# Neural-network predictions for known or invented materials

Calculations on GaOsVO$_6$ (space group Cm) with ML-r2SCAN+U shifted to the HSE06 gap yield an index of refraction n for 589 nm light of 3.15.
With ML-DFT (r2SCAN), we obtain for AcFeNiGe$_2$ (space group I$\bar{4}$m2) a magnitude of the spin polarization at the Fermi level of 0.0 %.
Calculations on MnCuAuPd (space group F$\bar{4}$3m) with ML-DFT (r2SCAN) yield a single-crystal elastic constant C12 of 142 GPa.
Calculations on LaRh2Ge (space group Pmmn) with ML-DFT (r2SCAN) yield a product of resistivity and mean free path of 21.3 ×10⁻¹⁶ Ω m².